Neither calculated nor measured, every value below is a machine-learned model's estimate of what the named method would find. Some random noise has been added.

Turning to Sb at a site normally held by Ge where Yb3Ge5 meets Ge(111) (remark: an idealized interface), the ML-r2SCAN energy of segregation (dopant at the optimal interface site minus dopant in the semiconductor) amounts to about -1.0 eV.
We consider Si on the Ge sublattice sitting between the V5Si3 film and the Ge(001) surface (remark: an idealized interface), for which the ML-r2SCAN interfacial segregation energy is 0.1 eV.
In this work, the segregation energy (dopant energy at the best interface site minus that inside the semiconductor) for Be occupying one Si site at the junction of Mo3Ge and Si(110) (remark: an idealized interface) at the ML-r2SCAN level is -1.5 eV.
The ML-r2SCAN functional places the best-site segregation energy (interface minus semiconductor interior) for N on a host lattice site placed at the amorphous HfO2-on-Ge(001) interface (remark: an idealized interface; a learned potential made the glass) at about -1.26 eV.
Evaluating the dopant segregation energy (positive if the dopant prefers the semiconductor interior to every interface site) for the TiAl/Si(110) heterointerface hosting the Hf interstitial (remark: an idealized interface) with ML-r2SCAN gives -4.4 eV.
For the O interstitial at the interface between Na and Ge(110) (remark: an idealized interface), the interfacial segregation energy (energy at the preferred interface site, taking the semiconductor interior as zero) expected from ML-r2SCAN is -2.06 eV.
In the case of Mo at an interstitial site at the interface between ScSi and Si(111) (remark: an idealized interface), the interface segregation energy (referenced to the dopant inside the semiconductor, negative if the best interface site attracts it) from ML-r2SCAN is -2.03 eV.
If ML-r2SCAN is used for the S interstitial where Sc (hcp) meets Ge(110) (remark: an idealized interface), the resulting best-site segregation energy (interface minus semiconductor interior) is about -3.5 eV.
For C at a site normally held by Si placed at the NbC-on-Si(001) interface (remark: an idealized interface), ML-r2SCAN gives the dopant segregation energy (best interface site relative to the semiconductor interior, negative if the interface is preferred) as about -0.8 eV.
In ML-r2SCAN, the segregation energy (dopant energy at the best interface site minus that inside the semiconductor) associated with an extra Ti atom between lattice sites in the interfacial region of TaRu/Si(111) (remark: an idealized interface) is about -2.15 eV.
For reference, the ML-r2SCAN segregation energy (minimum dopant energy over interface sites minus its energy within the semiconductor) for the S interstitial at the boundary between Si(111) and a film of Rh2Si (remark: an idealized interface) is -1.37 eV.
